{"compound": "Rb14Zn2Ag8Bi7F47", "space_group": "P4/mmm, #123", "method": "ML-r2SCAN shifted to the HSE06 gap + SOC", "direct absorption onset at α = 1 μm⁻¹ [eV]": 3.70}